# A fitted model's guesses for known or invented materials

Ba2Lu3Ga3O11 in Cmc21 was studied in ML-r2SCAN, where its electronic permittivity equals 3.68.
Within ML-r2SCAN+rVV10, CoInF<sub>5</sub> in C2/c, monoclinic is found to have a bulk modulus of 98 GPa.
The (11-20) surface of Mn4CoZn in P3m1 was studied in ML-r2SCAN, where its surface energy equals 1.73 J/m2.
Within ML-PBEsol, Ba<sub>2</sub>CeZrO<sub>6</sub> in Fm-3m, cubic is found to have a bulk modulus of 139 GPa.
Within ML-r2SCAN+rVV10, the ordered MnAs<sub>0.5</sub>P<sub>0.5</sub>(021) surface in Pmmn, orthorhombic is found to have a work function of 4.83 eV.
Within ML-HSE06, ordered Rb<sub>0.5</sub>K<sub>0.5</sub>PaWO<sub>6</sub> in P312, trigonal is found to have a predicted band gap of 4.53 eV.
In<sub>5</sub>Se<sub>5</sub>Cl in Pmn2<sub>1</sub>, orthorhombic was studied in ML-r2SCAN+rVV10, where its shear modulus equals 17.6 GPa.
the Ti<sub>3</sub>Ir(111) surface in Fm-3m, cubic was studied in ML-r2SCAN, where its work function equals 3.38 eV.
Within ML-r2SCAN+rVV10, AlSnS<sub>3</sub> in R-3, rhombohedral (temperature: 300) is found to have a mean lattice thermal conductivity with one isotope of each element at 300 K by the Boltzmann equation in r2SCAN of 5.7 W/(m K).
Within an ML model of a learned potential, amorphous As58Y42 oxide is found to have a density of 4.39 g/cm³.
Within ML-r2SCAN, Ag3In on Si(111), with segregated As is found to have an interface energy of 0.55 J/m².
Within ML-r2SCAN, ordered PbZr<sub>0.5</sub>Ti<sub>0.5</sub>O<sub>3</sub> in R3, rhombohedral is found to have an electronic permittivity of 5.99.
Within ML-r2SCAN with HSE06 band edges, Al on Zn's site in Zn2SeS in R3m (in the growth that favours it most) (remark: further charges may be stable) is found to have a formation energy with Fermi level in mid gap of -0.20 eV.
the PbSnO<sub>3</sub>/BaGe<sub>0.75</sub>Hf<sub>0.25</sub>O<sub>3</sub> heterojunction, strained to SrSn<sub>0.5</sub>Ti<sub>0.5</sub>O<sub>3</sub> (001) was studied in an ML model of a dielectric-dependent hybrid + SOC (remark: this method failed a lab check), where its hole barrier from the first layer into the second equals 0.61 eV.
AgMg(110) on TaN-ended TaN(11−21) (ε-TaN structure) was studied in ML-r2SCAN+rVV10 (remark: this method failed a lab check), where its work of separation equals 2.03 J/m².
amorphous Nb68Ta23Hf9 was studied in ML-r2SCAN (remark: a learned potential made the glass), where its formation energy equals 0.17 eV/atom.